Approximate values: calculated results with some random noise added.

In the case of a complex of a substitutional Be impurity at the Ga site and a substitutional Mn impurity at the Ga site in gallium nitride, the transition level ε(-1/-2) measured down from the CBM from approximate HSE06 is about 0.98 eV.
For a substitutional Cl impurity at the S site in zinc blende ZnS (remark: the host may rearrange around Cl_S(-1); at or just beyond a band edge in HSE06), the approximate HSE06 transition level ε(+1/-1) measured down from the CBM is 0.19 eV.
Modelling a complex of a substitutional B impurity at the Si site and an O-on-N antisite defect in sinoite (disilicon dinitride oxide) with approximate HSE06, one finds that the transition level ε(+1/0) measured down from the CBM is about 6.66 eV.
Modelling a complex of a substitutional Sc impurity at the Mg site and the O vacancy in magnesium oxide (remark: at or just beyond a band edge in HSE06) with approximate HSE06, one finds that the transition level ε(0/-1) measured down from the CBM is -0.18 eV.
The approximate HSE06 number for the transition level ε(0/-1) measured down from the CBM of a complex of a substitutional As impurity at the Si site and interstitial O in α-quartz silica is 4.85 eV.
For a complex of a substitutional Zn impurity at the Al site and the H interstitial in α-alumina, approximate HSE06 gives the transition level ε(+2/+1) measured down from the CBM as 7.3 eV.
System: Ca on Al's site next to a vacancy of O in alpha-Al2O3 (R-3c) (remark: at or just beyond a band edge in HSE06); functional: approximate HSE06; transition level ε(-1/-2) measured down from the CBM: -0.04 eV.
Within the approximate PBE0 approximation, the transition level ε(-1/-2) measured down from the CBM for an oxygen divacancy in α-quartz germanium dioxide (P3<sub>1</sub>21, trigonal) (remark: at or just beyond a band edge in HSE06) takes the value about -0.1 eV.
With the approximate HSE06 functional, the transition level ε(+1/0) measured down from the CBM for a complex of a substitutional C impurity at the N site and a substitutional Si impurity at the B site in c-boron nitride works out to 5.71 eV.
[approximate HSE06] The transition level ε(0/-1) measured down from the CBM for a complex of a substitutional Mg impurity at the Si site and the C vacancy in 4H-silicon carbide is 0.76 eV.
The approximate HSE06 result for the transition level ε(+1/0) measured down from the CBM of a complex of a substitutional In impurity at the Ga site and interstitial O in beta-gallium oxide is about 3.0 eV.
Note that the approximate HSE06 transition level ε(+1/-1) measured down from the CBM for a complex of a substitutional Sc impurity at the Ga site and the H interstitial in gallium nitride is 0.13 eV.
The approximate HSE06 functional places the transition level ε(-2/-3) measured down from the CBM for a complex of a substitutional La impurity at the Hf site and a Si-on-Hf antisite defect in hafnon (hafnium silicate) at about 1.40 eV.
Approximate HSE06 puts the transition level ε(-1/-2) measured down from the CBM for Nb on Hf's site next to Sr on Hf's site in monoclinic HfO2 (P21/c) at about 1.95 eV.
Method: approximate HSE06; property: transition level ε(-1/-2) measured down from the CBM; structure: C on S's site next to F on S's site in 2H-MoS2 (P63/mmc); value: 0.20 eV.
The approximate HSE06 data give the transition level ε(-2/-5) measured down from the CBM for a complex of a substitutional W impurity at the Hf site and interstitial O in HZO (Pc, monoclinic, an ordered alloy) (remark: W_Hf–O_i(-5) may not be converged; some electrons of W_Hf–O_i(-5) may be the host's own) as 0.23 eV.
In the case of Ba on Hf's site next to S on O's site in monoclinic HfO2 (P21/c), the transition level ε(0/-2) measured down from the CBM from approximate HSE06 is 2.97 eV.
The approximate HSE06 value of the transition level ε(-1/-3) measured down from the CBM for a complex of a substitutional Lu impurity at the Hf site and a substitutional Sn impurity at the Hf site in baddeleyite-type hafnium oxide is about 1.18 eV.
